Fe₃Zn (space group Pnma); ML-r2SCAN; resistivity at 300 K 17.2 μΩ cm
Tb4Mg5Ni9Pt16 (space group I4/mmm); ML-PBEsol; resistivity at 300 K 28.7 μΩ cm
Zr4Sc8Ga3C6 (space group I4/mmm); ML-r2SCAN; resistivity at 300 K 53 μΩ cm
Y₈C₅ (space group R3̄m); ML-r2SCAN; resistivity at 300 K 83 μΩ cm
MoIr (space group Cmcm); ML-r2SCAN; resistivity at 300 K 14.7 μΩ cm
Ba₄Au₃In (space group Pmm2); ML-PBEsol with spin–orbit coupling; resistivity at 300 K 75 μΩ cm
ZnTc2Si (space group P4/mmm); ML-r2SCAN; resistivity at 300 K 16.3 μΩ cm
CoPtAu2N8 (space group C2/m); ML-r2SCAN; resistivity at 300 K 37.2 μΩ cm
ZnPt₃Ga₂ (space group P6/mmm); ML-r2SCAN; resistivity at 300 K 11.4 μΩ cm
NbIr (space group Pm-3m); ML-PBEsol with spin–orbit coupling; resistivity at 300 K 26.7 μΩ cm
Sc₄GaS₃ (space group Pm3̄m); ML-r2SCAN; resistivity at 300 K 24.0 μΩ cm
GeAg₅ (space group P6̄2m); ML-PBEsol; resistivity at 300 K 9.1 μΩ cm
SrNb7Cu2Ge3 (space group Immm); ML-r2SCAN; resistivity at 300 K 68 μΩ cm
Ca₂Cu₃Ga₈Co₆ (space group R3̄m); ML-r2SCAN; resistivity at 300 K 35.8 μΩ cm
KP6Pd5W6 (space group Cmcm); ML-r2SCAN; resistivity at 300 K 95 μΩ cm
SrReAl (space group P6̄2m); ML-r2SCAN; resistivity at 300 K 72 μΩ cm
Fe8Te (space group Pnma); ML-PBEsol; resistivity at 300 K 38.3 μΩ cm
Ba₇Cd₂Ni₁₀Sn₂₂ (space group P6̄m2); ML-r2SCAN; resistivity at 300 K 47 μΩ cm
Pd4O (space group P-421c); ML-r2SCAN; resistivity at 300 K 54 μΩ cm
Mg₆Mn₆ZnInSn₂ (space group Amm2); ML-r2SCAN; resistivity at 300 K 72 μΩ cm
MnAl₄Fe₂Rh (space group P3̄m1); ML-PBEsol with spin–orbit coupling; resistivity at 300 K 42.4 μΩ cm
PbYb₂Se₄ (space group Pnma); ML-r2SCAN; resistivity at 300 K 111 μΩ cm
AgTe₆Au₂ (space group R3m); ML-PBEsol with spin–orbit coupling; resistivity at 300 K 60 μΩ cm
V3Ir (space group Pm-3n); ML-PBEsol with spin–orbit coupling; resistivity at 300 K 21.5 μΩ cm